Estimates, from a fitted model

# ML-estimated κ_L [W/(m K)]; ML-estimated bulk modulus K [GPa]; ML-estimated enthalpy of formation [eV/at.]; ML-estimated melting point [K]
BaTl2Te2: 0.77 24.5 -0.93 1153
barium chromium telluride (BaCr2Te4): 1.46 42.4 -0.84 1350
LiSe2Y: 2.36 42.3 -1.93 1673
Ru0.94Nb0.06Ge2Te (Im-3, #204): 2.30 102 -0.29 1252
Lu3Ti10Ni5Sb6As6: 4.35 107 -0.86 1611
YbSi2Sb2: 4.24 57 -0.42 1242
Si2TeRu: 8.5 110 -0.37 1444
Sr0.89Fe4Sb11.99Hg0.03: 1.69 89 -0.18 1130